Hf2CO6 (P42/mnm) was studied in ML-r2SCANh, where its static dielectric constant ε_0 equals 16.7. Within ML-HSE06, Se vacancy in RbNdSe2 (R-3m) (remark: further charges may be stable; 4f levels left out) is found to have a charge-state transition level (1+/0) referenced to the VBM of 2.54 eV. Si0.6Al0.4O0.98N0.55 glass was studied in ML-r2SCAN (remark: a learned potential made the glass), where its E_form equals -2.24 eV/atom. Cs2LiGaBi2 (Ibam) was studied in ML-r2SCAN+rVV10, where its hole effective mass m_p* equals 0.57 m_0. Within an ML model of a dielectric-dependent hybrid with spin–orbit coupling, a Na0.5K0.5NbO3/AgSb0.5Ta0.5O3 heterostructure on a (001) SrZrO3 substrate (remark: this method failed a lab check) is found to have a conduction band offset of the second layer with respect to the first layer of 0.80 eV. Within ML-r2SCAN, the calcium–germanium anti-site defect pair in Ca2Ge3O8 (I4/m) (charge: 0) is found to have an E_f (close antisite pair) of 3.63 eV. Within ML-r2SCAN, the FeCo2Sn2 (001) surface (P4/nmm) is found to have a work function Φ of 4.48 eV. Li4In3Ge3O12Cl (C2) was studied in ML-r2SCAN, where its conduction-band effective mass equals 0.41 m_0.